A fitted model's guesses for real and hypothetical materials (not simulated directly):

Within ML-r2SCAN, the Tl–Ga antisite pair in Ga$_3$TlP$_4$ (gallium thallium phosphide) (P$\bar{4}$3m) (charge: 0) is found to have a formation energy of a close antisite pair of 0.15 eV.
Within ML-r2SCAN, the intermetallic Zr$_4$Mn$_3$In$_{10}$Co$_3$ (10$\bar{1}$0) surface (P6$_3$22) is found to have a γ$_{surf}$ of 1.12 J m-2.